Estimated by a model fitted to DFT

When a hexagonal Cd (10-11)/hexagonal YB2 (10-11) junction is calculated with estimated r²SCAN+rVV10, the separation work is 1.91 J/m2.